Estimates, from a fitted model

# ML-estimated band gap [eV]; ML-estimated volume per atom [Å³]; ML-estimated isotropic shear modulus [GPa]; ML-estimated incompressibility [GPa]; ML-estimated linear thermal expansion coefficient [10⁻⁶/K]
Al7Sb3P4 1.79 24 39.9 75 3.9
HoNi0.046Pd0.874Sb (holmium nickel palladium antimonide) (F-43m) 0.20 23 47.5 98 11.6
KCu2B3S7 2.28 19.9 14.1 26.5 18.3
Mg3Ti8FeO16 (magnesium titanium iron oxide) 0.90 10.9 67 170 9.0
In1.96Ga0.04HgSe4 (indium gallium mercury selenide) (I-4) 1.39 28 16.5 33.4 9.0
CdAlPSe 2.54 24 29.7 71 5.4
Mg5Se0.5Te0.5S4 4.08 21 32.6 65 13.5
CrPtF7 (chromium platinum fluoride) 2.46 12.4 24.7 31.1 17.8
Cd2In2S5 (cadmium indium sulfide) 2.50 24 18.1 56 9.9
YbTm3N4 (ytterbium thulium nitride) 1.90 13.8 118 188 8.6
Zn2CrSeO7 3.12 12.7 31.1 75 8.3
RbGaSe2 (rubidium gallium selenide) 2.71 30 11.4 23.8 23.5
P2_1/c PtMo2.94W0.06Se7I6 0.98 31 9.3 16.2 21.8
Na2Ca0.94Fe0.06V4O12 2.38 14.3 26.5 53 10.0
Cs2TeI1.6Br4Cl0.4 1.86 38 6.8 13.5 40.7
Bi1.1Sb0.9S3 1.32 25 18.1 34.3 17.1
NaTlTe2 (sodium thallium telluride) 0.71 32 9.0 20.3 26.8
Ga2SnGeSe6 1.74 26 16.6 31.5 10.5
CeMn2O5 (cerium manganese oxide) 1.64 11.6 69 142 9.3
BaHo2PtO5 (barium holmium platinum oxide) 2.88 13.9 66 154 9.9
P-1 Rb2NaV5H10O19 2.84 12.0 15.7 28.4 24.5
Gd4Zn3Si2SO16 5.72 12.4 49.0 126 8.2
Cd3(O25C4)2 4.12 15.3 7.7 13.2 28.1
Eu4(GeS4)3 1.95 24 21.0 44.6 11.4
Cl3N 3.74 25 4.41 6.8 36.9
La5Zn0.09Cu6.24Se7O4 2.04 18.8 33.6 74 14.4
Ba0.4Sr1.6ZnTeO6 4.14 12.9 58 135 12.0
Cu0.8Ni0.2Br2 (copper nickel bromide) 1.41 26 8.4 16.3 24.8
TlGeI3 1.83 39 7.6 16.2 26.0
TlBr0.85Cl0.15 2.75 32 8.8 21.0 34.4
Rb2NaYI6 3.70 43 6.2 12.3 35.9
SrSnAs1.6N0.4 0.67 26 25.2 49.7 12.3